Estimates, from a fitted model

For each compound: ML-estimated linear thermal expansion coefficient [10⁻⁶/K]; ML-estimated Debye temperature [K]; ML-estimated bulk modulus [GPa]; ML-estimated thermal conductivity λ [W/(m K)]; ML-estimated formation enthalpy [eV/atom]
Zn0.92Cr0.08O: 5.1 424 142 11.9 -1.84
Pb2.7Sn0.3O4: 15.7 197 42.0 1.09 -1.19
Er2C2O7: 10.5 436 124 2.35 -2.77
La0.48Y0.52N0.94: 9.8 440 142 3.99 -1.75
hexagonal AlSn (P6/mmm): 14.3 260 55 37.8 0.01
PbPd6Te10: 14.1 198 67 11.3 -0.33
Hf2AlS: 9.2 307 139 22.9 -1.02
LaSi0.02Ge0.98: 13.7 271 69 3.53 -0.92
Ba0.4Sr0.6SeO4: 16.5 321 55 1.93 -1.96
Sn1.08Ge0.92O4: 4.6 613 223 38.4 -1.97
Ce4Bi3I3O9: 14.6 232 57 1.55 -2.55
ScSbO3: 10.2 343 59 4.13 -2.67
Mo0.28V0.72: 7.8 372 197 39.5 -0.08
hexagonal K2ZrGe3O9 (P6_3/m): 10.1 426 70 2.59 -2.42
K2Mg2Se3O12: 19.7 360 41.6 2.04 -1.66
rhombohedral Na0.94Fe0.25Ni0.75O2 (R-3m): 12.4 489 124 4.15 -1.53